crystal; space group; functional; unscreened plasma energy (minimum over polarisation directions) [eV]
Bi2GaV2Zr6; P4/mmm, no. 123; ML-r2SCAN; 1.6